formula, functional, remark, unrelaxed work of separation [J m-2]
"Ni3In on a-HfO2, with 2 O/nm² at the interface", ML-DFT (r2SCAN), a learned potential made the glass, 1.83
OsTi on a-HfO2, ML-DFT (r2SCAN), a learned potential made the glass, 3.50